Estimates, from a fitted model

Figure 3. Structure of V0.7Cr0.3Zn3, whose ML-estimated volume per atom V₀ is 14.7 Å^3.
Figure 3. Structure of InCoO3, whose ML-estimated forbidden gap is 1.69 electron volts.
Figure 3. Structure of Ca3SbLaO3 (No. 194), whose ML-estimated thermal conductivity is 6.8 W/(m K).
Figure 3. Structure of Bi1.38Sb0.62Te3, whose ML-estimated forbidden gap is 0.12 electron volts.